ML estimates for real and hypothetical materials (not simulated directly):

[ML-r2SCAN + SOC] Ce₃Cs₂Fr₄Mg₃Se₁₂ (P2/m): conduction spin splitting coefficient α = 0.0000 eV Å
[ML-r2SCAN + SOC] CH₅HfSBr₃ (I2₁3): conduction spin splitting coefficient α = 0.1512 eV Å
[ML-r2SCAN + SOC] NaCa2Hf3O8(OH) (C2/m): conduction spin splitting coefficient α = 0.0000 eV Å
[ML-r2SCAN + SOC] In₂O₆W (P321): conduction spin splitting coefficient α = 0.1029 eV Å